Machine-learning estimates for real and hypothetical materials (not simulated directly).

1. Zn3Sb2O6 (Pbam), (111) surface: ML-r2SCAN meta-GGA surface energy 0.54 J/m²
2. orthorhombic Sr3P4(010)/cubic Cs2SnCl6(111) stack: ML-r2SCAN+rVV10 with HSE06 band edges valence offset (film less substrate) 3.31 eV
3. SrAlSn (P63/mmc): ML-r2SCAN meta-GGA plasma frequency 2.09 eV
4. Mg3WO6 (R-3), Li on Mg's site, in the growth that favours it most: ML-r2SCAN with HSE06 band edges (remark: further charges may be stable) formation energy with Fermi level in mid gap 0.59 eV